Surrogate-model predictions

Within surrogate HSE06, the complex formed by a substitutional Ti dopant and a substitutional Te dopant (Ti_Si–Te_Si) in c-Si (remark: shallow levels aren't counted) is found to have a transition level above valence band (+2/+1) of 0.66 eV.